# Output of a DFT surrogate for materials that may not exist

crystal  method  ΔG_seg at grain boundaries [eV]
Se dissolved in Al at 550 K  ML-r²SCAN  -0.9
Fe dissolved in Al at 400 K  ML-r²SCAN  -0.4